- Mg3(PO4)2·8H2O (space group C2/m), at 300 K: ML-r2SCAN+U+rVV10 isotopically pure κph 4.2 W m⁻¹ K⁻¹
- La0.5Y0.5Al0.5Sc0.5O3/NaNb0.5Sb0.5O3 on Ca0.5Pb0.5HfO3(001): an ML model of a dielectric-dependent hybrid+SOC (remark: this method failed a lab check) conduction band discontinuity ΔEc (positive if higher in NaNb0.5Sb0.5O3) -2.44 eV
- amorphous Nb75Si17Hf8 oxide: ML-r2SCAN+rVV10 (remark: a learned potential made the glass) E 67 GPa
- NbAs3O10(001) surface (space group P-4m2, #115): ML-r2SCAN+rVV10 valence band maximum below the vacuum level 8.61 eV
- Fm-3m BaO(100) on Fm-3m LaSb(100): ML-r2SCAN+rVV10 (remark: this method failed a lab check) ideal work of separation (W_sep) 0.70 J/m^2
- interface between Ag(111) and NaTaO3(001) (orthorhombic perovskite type): ML-r2SCAN+rVV10 with HSE06 band edges Schottky barrier height for electrons 0.27 eV
- hexagonal NiSb(10-10)/orthorhombic Cs2S(100): ML-r2SCAN+rVV10 with HSE06 band edges (remark: this method failed a lab check) Schottky barrier height for electrons 2.74 eV
- P-31m CaSb2O6(10-12) on P42/nmc ZrO2(001): ML-r2SCAN+rVV10 (remark: this method failed a lab check) ideal work of separation (W_sep) 1.42 J/m^2